A Cr substitutional on Y in KYS$_2$ [No. 166] (in the growth that favours it most) was studied in ML-r2SCAN+rVV10 with HSE06 band edges (remark: further charges may be stable), where its formation energy with Fermi level in mid gap equals 0.72 eV.
Ag3PaPu2Te6 [C2/m] was studied in ML-HSE06, where its estimated band gap equals 0.08 eV.
Within ML-HSE06 + spin-orbit coupling, the In$_{0.5}$Ga$_{0.5}$As/AlP$_{0.4375}$Sb$_{0.5625}$ heterojunction, coherently strained to (001)-oriented InP (remark: this method failed a lab check) is found to have an electron barrier from the first layer into the second of 0.67 eV.
Within ML-r2SCAN, MgNb$_{10}$NiW$_8$ [No. 10] is found to have a bulk modulus of 207 GPa.
Within ML-r2SCAN, the (100) surface of RuSi15B8As8 [C2] is found to have an ionization potential of 4.97 eV.
Fr$_4$HgAs$_2$ [No. 5] (at 300 K) was studied in ML-r2SCAN+rVV10, where its isotopically pure lattice thermal conductivity equals 0.35 W/(m K).
Within ML-HSE06, ordered W$_{0.25}$Mo$_{0.75}$O$_3$ [No. 148] is found to have an estimated band gap of 3.24 eV.
Within ML-HSE06, KCu$_2$IrPt$_2$Pb$_6$S$_{18}$ [No. 58] is found to have an estimated band gap of 0.80 eV.
Within ML-r2SCAN, NbIn$_5$Sn$_3$PdAu$_3$ [No. 156] is found to have a plasma frequency of 4.04 eV.
Within ML-r2SCAN, Hf3TaAlBC2 [P63/mmc] is found to have a mean linear thermal expansion at 300 K of 6.0 ppm/K.
Within ML-r2SCAN, the (010) facet of CaC$_2$O$_5$ [No. 55] (from the bulk band edges) is found to have an ionization potential of 7.86 eV.
Ag$_3$CuF$_6$ [No. 14] was studied in ML-r2SCAN+U (remark: without LO-TO splitting), where its highest zone-center phonon equals 457 cm-1.
Within ML-r2SCAN with HSE06 band edges, NiAs2 on InAlAs2(001) (remark: this method failed a lab check) is found to have an electron barrier of 0.75 eV.
Within ML-r2SCAN, the (11$\bar{2}$0) facet of CrGe$_2$ [No. 180] is found to have a work function of 4.38 eV.
the TaB(101)/Ag(001) interface was studied in ML-r2SCAN+rVV10 (remark: this method failed a lab check), where its work of separation equals 2.49 J/m².
Within ML-r2SCAN, Ba$_3$CaSb$_2$O$_9$ [No. 2] is found to have a static dielectric constant of 19.3.